Crystal; Space group; System; Method; Migration barrier [eV]
Na2O3Pb; C2/m, No. 12; migration of the oxygen vacancy, ion charge: -2, path: the easiest; ML-r2SCAN on a learned potential's paths; 0.90
CMg2N2O; P-4m2, No. 115; interstitial magnesium (Mg_{i}) diffusion, ion charge: 2, path: the easiest; ML-HSE06 on a learned potential's paths; 0.49